Machine-learning estimates, not calculations

film of trigonal SrMg2Sb2(10-11) on cubic PbS(111) / ML-r2SCAN+rVV10 / work of separation: 0.49 J/m²